# Estimates from a network trained on simulations for real and hypothetical materials (not simulated directly)

Task: estimate the ML-r2SCAN with HSE06 band edges result for a fluorine atom occupying a tellurium lattice site (FTe) in La₂O₂Te (I4/mmm) (remark: further charges may be stable).
Answer: charge-state transition level (+/0) referenced to the VBM 2.37 eV

Task: estimate the ML-r2SCAN+rVV10 result for the (110) surface plane of AgZn₂GaO₄ (I4̄2m).
Answer: surface formation energy 1.25 J m-2

Task: estimate the ML-r2SCAN+rVV10 result for amorphous Ta79Zn21 oxide (remark: a learned potential made the glass).
Answer: mass density ρ_m 7.44 g cm⁻³

Q: What does ML-HSE06+SOC give for the junction between AlP₁₋ₓSbₓ (x = 0.1875) and AlP, pseudomorphic on GaAs(001) (remark: this method failed a lab check)?
A: The conduction band offset ΔE_c (positive if lower in AlP₀.₈₁₂₅Sb₀.₁₈₇₅) is -0.14 eV.

Task: estimate the ML-r2SCAN with HSE06 band edges result for GaAs(001) covered by LaRu₂ (remark: this method failed a lab check).
Answer: n-type SBH 0.39 eV

Q: What does ML-r2SCAN+rVV10 give for a hexagonal GaN(112̄0)/Bi₂O₂Se(112) stack (remark: this method failed a lab check)?
A: The work of separation per unit area is 1.04 J m-2.

Task: estimate the ML-DFT-r2SCAN result for SnSi₅O₁₂ (P3̄1m).
Answer: predicted band gap 4.34 eV

Q: What does ML-r2SCAN+rVV10 give for the (011̄5) surface plane of K₂CaSe₂ (R3̄m)?
A: The surface formation energy is 0.35 J m-2.

Q: What does ML-DFT-HSE06 give for U₃O₇S (Pm)?
A: The high-frequency dielectric constant is 5.35.

Q: What does ML-r2SCAN+rVV10 with HSE06 band edges give for monolayer BiOI contacted by NiSi₂(110) (remark: this method failed a lab check)?
A: The n-type SBH is -0.22 eV.

Q: What does ML-DD-RSH-CAM give for N on S's site in Na2S (Fm-3m) (remark: further charges may be stable)?
A: The charge-state transition level (0/−) referenced to the VBM is 3.93 eV.

Q: What does ML-r2SCAN+rVV10 give for LaAmTiO₅ (Pnma)?
A: The E_f is -3.55 eV per atom.

Task: estimate the ML-r2SCAN+rVV10 with HSE06 band edges result for P-3m1 PtS2(0001) on R-3m Sb2Te3(0001).
Answer: valence band offset ΔE_v (positive if lower in Sb₂Te₃) -0.84 eV

Q: What does ML-DFT-r2SCAN give for crystalline Zr₃MoN₄ on amorphous HfO₂ (remark: a learned potential made the glass; this method failed a lab check)?
A: The effective metal work function is 3.48 eV.

Q: What does an ML model of a learned potential give for Si–Y–O–N glass (22.3 at.% Si, 16.8 at.% Y, 43.3 at.% O and 17.7 at.% N)?
A: The ρ_mass is 3.89 g cm⁻³.

Task: estimate the ML-HSE06+SOC result for In0.625Ga0.375As0.125P0.875/In0.625Al0.125Ga0.25As0.375P0.625 on GaAs(001) (remark: this method failed a lab check).
Answer: conduction band offset ΔE_c (positive if lower in In₀.₆₂₅Ga₀.₃₇₅As₀.₁₂₅P₀.₈₇₅) -0.01 eV

Q: What does ML-DFT-r2SCAN give for the (121) surface plane of CdGa₂SnN₄ (I4̄)?
A: The surface formation energy is 1.86 J m-2.

Q: What does ML-r2SCAN+rVV10 give for bilayer FeTe₂ (remark: this method failed a lab check)?
A: The separation energy per unit area is 0.446 J m-2.

Task: estimate the ML-HSE06+SOC result for the junction between GaAs₁₋ₓSbₓ (x = 0.6875) and MgS₁₋ₓSeₓ (x = 0.75), pseudomorphic on GaSb(110) (remark: this method failed a lab check).
Answer: conduction band offset ΔE_c (positive if lower in GaAs₀.₃₁₂₅Sb₀.₆₈₇₅) 0.54 eV

Task: estimate the ML model of the study of adsorption in HSE06 (starting from r2SCAN+rVV10's structures) result for the (2̄31) surface plane of Be₃Zn₂Cd₁₀Se₁₅ (P1).
Answer: HSE06-calculated sulfur adsorption energy ΔE_S 0.69 eV

Task: estimate the ML-DFT-r2SCAN result for SiN₀.₉₂₃ glass (remark: a learned potential made the glass).
Answer: mass density ρ_m 3.38 g cm⁻³

Q: What does ML-DFT-r2SCAN give for the (100) surface plane of AuZnIn (F4̄3m)?
A: The surface formation energy is 0.87 J m-2.

Task: estimate the ML-r2SCAN with HSE06 band edges result for H-terminated diamond(001) covered by CuAl₂ (remark: this method failed a lab check).
Answer: n-type SBH 4.91 eV

Q: What does ML-r2SCAN+rVV10 with HSE06 band edges give for a FePt(100) contact to NaF(100) (remark: this method failed a lab check)?
A: The n-type SBH is 2.90 eV.

Q: What does ML-DFT-HSE06 give for the (421̄) surface plane of TbTaO₄ (C2/c) (from the bulk band edges) (remark: 4f levels left out)?
A: The IP is 7.97 eV.

Q: What does ML-DFT-HSE06 give for Y₃InAsN₃O₁₆ (P1)?
A: The predicted band gap is 4.80 eV.

Q: What does ML-r2SCAN+rVV10 give for Pm-3m LaMg(110) on P4/mmm TiAlN2(001) [rock salt (100)] (remark: this method failed a lab check)?
A: The work of separation per unit area is 1.73 J m-2.

Task: estimate the ML-r2SCAN with HSE06's shift result for amorphous Cr67Zr33 oxide (remark: a learned potential made the glass; this method failed a lab check).
Answer: predicted band gap energy by the Tauc method 3.82 eV

Q: What does ML-r2SCAN+rVV10 give for Si₂₀Ge₁₃.₃O₆₆.₇ glass (remark: a learned potential made the glass)?
A: The Young modulus is 58 GPa.

Q: What does ML-r2SCAN+rVV10 with HSE06 band edges give for Fe(110) on YF3(010) (β-YF3 structure)?
A: The n-type SBH is 3.59 eV.

Task: estimate the ML-DFT-r2SCAN result for Hf₃WN₆ (P2₁).
Answer: predicted band gap 1.55 eV

Task: estimate the ML-r2SCAN+rVV10 result for R-3m RbHoS2(10-14) on P63/mmc MoTe2(0001) (remark: this method failed a lab check).
Answer: work of separation per unit area 0.32 J m-2